Estimates, from a fitted model

Table. ML-estimated band-gap energy [eV].
Sr8Ti2Cd2Se5S9: 1.69
Ho3PtGaS7: 1.96
Zn0.3Cd0.7P: 1.14
La2Li2Ti3O10: 3.56
C2CsSBr2F: 2.93
Cs7Ni9Bi3Se5S12: 0.82
SrCdSnSe4 (Fdd2): 2.07
Cs2RuBr6: 1.46
K2ZrGe3O9: 5.02
Br2Cd2O5Te2: 3.56
Ga3S4: 2.91
Li2PtBr6: 1.67
Rb2AuBr5: 1.69
Cd3Bi2Se2Cl8: 2.90
Rb2SeBr6: 2.05
CrAg2Te4P: 0.49